Machine-learning estimates, not calculations

compound; method; remark; result
Pm-3n Nb3Ge(100) on I-42d SiO2(110); ML-r²SCAN+rVV10; this method failed a lab check: work of separation; interface separation energy 3.26 J/m²
HoN(100) with a GeAsSe(001) overlayer; ML-r²SCAN+rVV10; -; interface separation energy 0.44 J/m²
tetragonal YSi2(103) with a TiO(001) overlayer; ML-r²SCAN+rVV10; -; interface separation energy 2.03 J/m²
ZrH2(101) with a Pd4Se(100) overlayer; ML-r²SCAN+rVV10; -; interface separation energy 3.13 J/m²
Ru5Si3(010) with a Pd(100) overlayer; ML-r²SCAN+rVV10; -; interface separation energy 4 J/m²
Mo2B(211) with a ZrSiSe(001) overlayer; ML-r²SCAN+rVV10; -; interface separation energy 1.62 J/m²
Sn2S3(001) with a Cd(10-10) overlayer; ML-r²SCAN+rVV10; this method failed a lab check: work of separation; interface separation energy 0.45 J/m²
zinc-blende BN(111)B with a Pd13Te3(111) overlayer; ML-r²SCAN+rVV10; this method failed a lab check: work of separation; interface separation energy 2.62 J/m²
P-1 Bi4O7(010) on Fmmm Rb2P3(111); ML-r²SCAN+rVV10; -; interface separation energy 0.83 J/m²
Mo(110) on top of ScN(001); ML-r²SCAN+rVV10; this method failed its lab check; work of interfacial separation per unit area 2.19 J/m²
TaN(11-20) [P-62m] with a HfN(100) overlayer; ML-r²SCAN+rVV10; -; interface separation energy 3.21 J/m²
Pnma CaSnO3(010) on P21/c ZnAs2(100); ML-r²SCAN+rVV10; -; interface separation energy 1 J/m²
ThSiO4(100) with a cubic GeTe(111) overlayer; ML-r²SCAN+rVV10; -; interface separation energy 0.48 J/m²
HfSiO4(101) with a Ta2GaC(0001) overlayer; ML-r²SCAN+rVV10; this method failed a lab check: work of separation; interface separation energy 1.71 J/m²
R-3m RbSmO2(0001) on P42/mmc PtS(100); ML-r²SCAN+rVV10; -; interface separation energy 0.87 J/m²
WS2(0001) with a SrMg(100) overlayer; ML-r²SCAN+rVV10; this method failed a lab check: work of separation; interface separation energy 1.07 J/m²
PtSi(100) with a Hf2Si(211) overlayer; ML-r²SCAN+rVV10; -; interface separation energy 3.61 J/m²
MoP(0001) with a PdCoO2(0001) overlayer; ML-r²SCAN+rVV10; -; interface separation energy 5.49 J/m²
Ca3SnO(110) with a Mg(10-10) overlayer; ML-r²SCAN+rVV10; this method failed a lab check: work of separation; interface separation energy 0.81 J/m²
Cr(110) on TaN-ended TaN(0001) (ε-TaN structure); ML-r²SCAN+rVV10; this method has passed no lab check, and failed one on pairs that react; work of interfacial separation per unit area 3.61 J/m²
body-centered cubic W(100) with a VB(001) overlayer; ML-r²SCAN+rVV10; -; interface separation energy 5.89 J/m²
P63/mmc Ti2AlC(0001) on P63/mcm Y5Si3(0001); ML-r²SCAN+rVV10; -; interface separation energy 3.13 J/m²
A15 W(100) with an YB4(001) overlayer; ML-r²SCAN+rVV10; -; interface separation energy 5.28 J/m²
CaI2(0001) with a Ti3SiC2(0001) overlayer; ML-r²SCAN+rVV10; this method failed a lab check: work of separation; interface separation energy 0.18 J/m²